Estimated by a model fitted to DFT

Calculations on Sn on Hf's site next to interstitial F in polar orthorhombic HfO2 with estimated HSE06 yield a binding energy when E_F lies at the host's own trapped hole's level of 0.09 eV. With ML-estimated HSE06, we obtain for a complex of a Mg_B substitution and a missing nitrogen atom in c-BN a binding energy (positive if they attract) (Mg_B(-1) + v_N(+1) → Mg_B–v_N(0)) of 3.03 eV. With ML-estimated HSE06, we obtain for Al on Zr's site next to Li on Hf's site in HfZrO4 (Pc) (an ordered alloy) a binding energy in the neutral charge state of 1.31 eV. Calculations on a single N atom replacing O immediately neighbouring substitutional Mn on the In site in bixbyite In2O3 (Ia-3) with surrogate HSE06 yield a complex binding energy for total charge 0 of 0.48 eV. With surrogate HSE06, we obtain for the nearest-neighbour pair of I at a site normally held by O and one Cl atom in an interstitial position in hafnon (HfSiO4) a binding energy with the Fermi level at the valence band's top of -1.03 eV. Calculations on Ag on Al's site next to interstitial vanadium (V, which isn't a vacancy) in alpha-Al2O3 (R-3c) with ML-HSE yield a binding energy (positive if they attract) (Fermi level at the valence band's top) of 0.17 eV. Calculations on fluorine in place of one antimony atom paired with interstitial potassium in zinc-blende GaSb with surrogate HSE06 yield an energy released by the reaction F_Sb(0) + K_i(+1) → F_Sb–K_i(+1) of 0.63 eV. With surrogate HSE06, we obtain for the O_S-Te_S complex in 2H-WS2 a binding energy with the Fermi level at the conduction band's bottom of 0.15 eV. Calculations on the C_O-Cu_Si complex in α-quartz SiO2 with estimated HSE06 yield a stabilization energy of the pair in C_O(0) + Cu_Si(-1) → C_O–Cu_Si(-1) of 4.58 eV. Calculations on the Si_Mo-H_i complex in molybdenite (MoS2) (P63/mmc) with ML-HSE06 yield a binding energy (positive if they attract) (Si_Mo(-2) + H_i(+1) → Si_Mo–H_i(-1)) of 1.93 eV. Calculations on a nearest-neighbor pair of a Be atom at an interstitial site and C at a Si site in orthorhombic Si2N2O with ML-estimated HSE06 yield a complex binding energy, C_Si(0) + Be_i(0) → C_Si–Be_i(0) of 2.78 eV. With ML-predicted HSE06, we obtain for a nearest-neighbor pair of a N_i interstitial and Al replacing a Si atom in 4H-SiC a binding energy, neutral complex from neutral partners of 1.83 eV. With ML-estimated HSE06, we obtain for a Mo_Ga substitution next to a Nb atom occupying a Ga site in β-Ga2O3 a binding energy (positive if they attract) (Fermi level at mid-gap) of -0.58 eV. Calculations on the Cu_La-N_i complex in hexagonal La2O3 with ML-predicted HSE06 yield a binding energy with pair and constituents neutral of 2.92 eV. Calculations on Be on Ge's site next to Sb on Ge's site in rutile GeO2 (P42/mnm) with surrogate HSE06 yield an association energy for Be_Ge(0) + Sb_Ge(+1) → Be_Ge–Sb_Ge(+1) of 0.35 eV. Calculations on Ca on Zr's site next to In on Zr's site in monoclinic ZrO2 with estimated HSE06 yield a binding energy (positive if they attract) (Ca_Zr(0) + In_Zr(-1) → Ca_Zr–In_Zr(-1)) of 0.57 eV. With ML-predicted HSE06, we obtain for Au on the Si sublattice next to Au at a site normally held by Si in silicon a Fermi-level-dependent binding energy at the valence band's top of 1.26 eV. Calculations on a Nb_Sn substitution paired with phosphorus at a tin site in rutile SnO2 with ML-predicted HSE06 yield a binding energy evaluated at the conduction band's bottom of -0.04 eV. With ML-estimated HSE06, we obtain for Cd on Mg's site next to Hf on Mg's site in B1 MgO a charge-conserving binding energy for Cd_Mg(0) + Hf_Mg(+2) → Cd_Mg–Hf_Mg(+2) of 0.12 eV. Calculations on a nearest-neighbor pair of lithium at an indium site and cadmium in place of one indium atom in crystalline InGaZnO4, with Ga and Zn ordered in rows with surrogate HSE06 yield a binding energy, neutral complex from neutral partners of 0.67 eV. With surrogate HSE06, we obtain for Na on Ga's site next to interstitial Ga in wurtzite GaN (P63mc) a charge-conserving binding energy for Na_Ga(-2) + Ga_i(+3) → Na_Ga–Ga_i(+1) of 4.83 eV. Calculations on the B_Ga-Br_P pair in zinc-blende GaP with ML-estimated HSE06 yield a binding energy (positive if they attract) (between neutral defects) of 0.49 eV. With ML-HSE06, we obtain for an interstitial Fe atom directly beside substitutional Ge on the Si site in β-Si3N4 a binding energy (positive if they attract) (between neutral defects) of 0.31 eV. With estimated HSE06, we obtain for C occupying one Si site in the first coordination shell of a single Be interstitial in SiGe, ordered as zinc blende (the real alloy is random) a binding energy, neutral complex from neutral partners of 0.67 eV.